# Predictions of a model fitted to DFT (not first-principles results)

When the Te impurity in Ti at T = 600 K is calculated with ML-r²SCAN, the grain-boundary segregation free energy ΔG_seg is -0.45 eV.
When the K impurity in Au at T = 400 K is calculated with ML-r²SCAN, the grain-boundary segregation free energy ΔG_seg is -1.05 eV.
When the Ca impurity in Al at T = 400 K is calculated with ML-r²SCAN, the grain-boundary segregation free energy ΔG_seg is -1.14 eV.
We ran ML-r²SCAN on the K impurity in Rh at T = 700 K and found that its grain-boundary segregation free energy ΔG_seg is -1.71 eV.
We ran ML-r²SCAN on Bi in Co at 750 K and found that its grain-boundary segregation free energy ΔG_seg is -1.05 eV.
When Re in Ti at 500 K is calculated with ML-r²SCAN, the grain-boundary segregation free energy ΔG_seg is -0.44 eV.
We ran ML-r²SCAN on Hf in Cu at 450 K and found that its grain-boundary segregation free energy ΔG_seg is -0.87 eV.
We ran ML-r²SCAN on the Ti impurity in Cu at T = 750 K and found that its grain-boundary segregation free energy ΔG_seg is -0.43 eV.
When Mg in Ni at 400 K is calculated with ML-r²SCAN, the grain-boundary segregation free energy ΔG_seg is -0.61 eV.
We ran ML-r²SCAN on the Tc impurity in Ni at T = 850 K and found that its grain-boundary segregation free energy ΔG_seg is -0.22 eV.
When the Br impurity in Cu at T = 900 K is calculated with ML-r²SCAN, the grain-boundary segregation free energy ΔG_seg is -1.09 eV.
When the Cr impurity in Cu at T = 750 K is calculated with ML-r²SCAN, the grain-boundary segregation free energy ΔG_seg is -0.30 eV.
We ran ML-r²SCAN on the Tl impurity in Ta at T = 500 K and found that its grain-boundary segregation free energy ΔG_seg is -0.54 eV.
We ran ML-r²SCAN on the Tc impurity in Cu at T = 550 K and found that its grain-boundary segregation free energy ΔG_seg is -0.30 eV.
We ran ML-r²SCAN on Sc in W at 450 K and found that its grain-boundary segregation free energy ΔG_seg is -0.79 eV.
When the Mg impurity in Al at T = 550 K is calculated with ML-r²SCAN, the grain-boundary segregation free energy ΔG_seg is -0.32 eV.